All results below come from a machine-learned surrogate that estimates what the named method would give; none is a calculation or measurement. Some random noise has been added.

The surrogate HSE06 value of the binding energy (neutral pair relative to its separate neutral parts, positive if bound) for a complex of one Ni atom in place of a host Ge atom and the F-on-Si substitution at nearest-neighbour separation in SiGe (F-43m) is 1.86 eV.
The defect-pair binding energy obtained with surrogate HSE06 for a single C interstitial in the first coordination shell of one Cu atom in place of a host Ge atom in SiGe (F-43m) (remark: all defects neutral) is 1.73 eV.
For a single Na atom replacing Ge paired with the H_i defect at nearest-neighbour distance in SiGe (F-43m), surrogate HSE06 gives the pair binding energy (energy of the isolated neutral defects minus that of the neutral pair) as 2.1 eV.
In the case of an extra Ru atom between lattice sites attached to a cluster of two S substituted next to a vacancy in silicon (remark: all defects neutral), the incremental interstitial binding energy from surrogate HSE06 is about 2.5 eV.
What does surrogate r2SCAN give for the energy of segregation (dopant at the optimal interface site minus dopant in the semiconductor) of Zn at a site normally held by Si at the buried interface of Sr (fcc)-covered Si(001) (remark: an idealized interface)? about -2.2 eV.
The relaxed work of separation (cost per unit area of detaching the film, with the impurity on the more favourable face) that surrogate r2SCAN+rVV10 assigns to the Pd(001)/NaTaO3(120) (orthorhombic perovskite structure) stack with 13.7 B atoms per square nanometre between the layers (remark: this method failed a lab check: a work of adhesion's change between two substrates) is 1.3 J/m².
In the case of a pair of adjacent defects in GaN (P63mc) comprising the Fe interstitial and one Ni atom in place of a host Ga atom, the neutral-pair binding energy from surrogate HSE06 is 2.8 eV.
For H at an interstitial site paired with interstitial Ag at nearest-neighbour distance in ZnTe, the surrogate HSE06 pairing energy (isolated neutral defects minus neutral pair, positive if bound) is 0.93 eV.
Surrogate r2SCAN+rVV10 | β-YF3-type YF3(010) covered first with S impurities at 1.3e15 cm⁻² and then with Nb(110) (remark: this method failed a lab check: a work of adhesion's change between two substrates) | interfacial work of separation | 0.42 J/m2
The surrogate HSE06 number for the neutral-pair binding energy of a single Ti interstitial and the Au_La substitutional defect on neighbouring sites in La2O3 is 6.46 eV.
Going by surrogate r2SCAN+rVV10, the relaxed separation work (lower of the values for leaving the impurity on the film or on the substrate) for an overlayer of Cr(110) on CrB-type YSi(111) with 9.6 C atoms per square nanometre at the buried interface (remark: this method has passed no lab check, and failed one on pairs that react) should be 2.8 J/m2.
We consider the first-neighbour pair formed by the Ag interstitial and interstitial N in Ge, for which the surrogate HSE06 pair binding strength (energy by which the neutral pair lies below its separate neutral constituents) is about 1.3 eV.
The table lists the surrogate r2SCAN best-site segregation energy (interface minus semiconductor interior) for an interstitial Ti atom at the interface of Si(001) with an overlayer of amorphous In0.8Nb0.2O1.7 (remark: an idealized interface; a learned potential made the glass) as -1.8 eV.
This section concerns an interstitial Mo atom sitting between the ZrSi (FeB type) film and the Si(110) surface (remark: an idealized interface), whose interfacial segregation energy in surrogate r2SCAN is -2.4 eV.
The short answer is that the surrogate HSE06 binding energy (cost of moving the two defects far apart, all species neutral) for an extra Au atom between lattice sites and Sc at an interstitial site on neighbouring sites in Si (Fd-3m) is 1.62 eV.
The binding energy (cost of moving the two defects far apart, all species neutral) obtained with surrogate HSE06 for substitutional Li on the Si site in the first coordination shell of one Zr atom in an interstitial position in SiC (F-43m) is 8.8 eV.
